Predictions of a model fitted to DFT for possibly hypothetical materials (not simulated directly):

crystal & method & density (d) [g/cm3] \\
\hline
amorphous Si–Sb–S (8 at.% Si, 13 at.% Sb and 79 at.% S) & an ML model of a learned potential & 2.6 \\
amorphous Y38Al32Si30 oxynitride with 25% N & an ML model of a learned potential & 3.9 \\